HfCo$_{2}$O$_{4}$ (#55) / ML-r2SCAN, quasi-harmonic to first order / direction-averaged linear expansion coefficient α$_{L}$(300 K) computed with the r2SCAN functional 9.3 ppm/K